Estimates, from a fitted model

Each compound, then its ML-estimated formation enthalpy [eV/atom]
C50N2 [P-4n2] is 0.06
AlCr3 is -0.15
CuNb2S9Sr3 is -1.56
Ce6O25Pt6Si2 is -2.36
CaV3 is 0.14
In2Se4Sr [Pnma] is -1.15
BiF9Zn3 is -2.51
F6Sr2Zn is -3.66
GeCl2 is -0.91
Br3I is -0.16
K4(HfSe5)3 is -1.10
Cd2H2O5Si [Imm2] is -1.81
Te2.1Sc0.9O6 is -1.86
Ag3S4Sb is -0.17
S19Si10 is -0.88
CdEu2S3 is -1.89